Estimated by a model fitted to DFT

{"formula": "rhombohedral Bi (01-15) with a tetragonal YB4 (100) overlayer", "xc": "surrogate r2SCAN+rVV10", "interface separation energy [J m-2]": 1.5}